Estimated by a model fitted to DFT

[surrogate r2SCAN+rVV10] P4/mmm TiAl(101) on Pna21 CdP2(100) (remark: this method failed a lab check: work of separation): work of separation = 1.8 J/m²
[surrogate r2SCAN+rVV10] tetragonal CoSn2 (110) on orthorhombic AuSn4 (010): work of separation = 1.2 J/m²
[surrogate r2SCAN+rVV10] tetragonal TaO2 (100) on cubic MgAl2O4 (111) (remark: this method failed a lab check: work of separation): work of separation = 1.3 J/m²
[surrogate r2SCAN+rVV10] hexagonal NiAs (10-10) on hexagonal Cd (0001): work of separation = 1.2 J/m²
[surrogate r2SCAN+rVV10] tetragonal ZrO2 (100) on monoclinic ZrS3 (001): work of separation = 0.6 J/m²
[surrogate r2SCAN+rVV10] Si-terminated CoSi (111) (FeSi type)–Bi (0001) interface (remark: this method has passed no lab check, and failed one on pairs that react): work of separation = 1.4 J/m²
[surrogate r2SCAN+rVV10] rhombohedral Sb2Te3 (0001) on orthorhombic LaInO3 (110): work of separation = 0.3 J/m²
[surrogate r2SCAN+rVV10] tetragonal CaHCl (001) on cubic K2Pt (111): work of separation = 0.2 J/m²
[surrogate r2SCAN+rVV10] bcc Cs (110) on tetragonal BiOF (001) (remark: this method failed a lab check: work of separation): work of separation = 0.5 J/m²
[surrogate r2SCAN+rVV10] R-3m HgIn(10-14) on Fm-3m NbC(100): work of separation = 1.1 J/m²
[surrogate r2SCAN+rVV10] hexagonal YB2 (10-10) on cubic YZn (110): work of separation = 3.9 J/m²
[surrogate r2SCAN+rVV10] Zr(0001) on Pd2Si(11−21) (Fe2P structure) (remark: this method has passed no lab check, and failed one on pairs that react): work of separation = 3.9 J/m²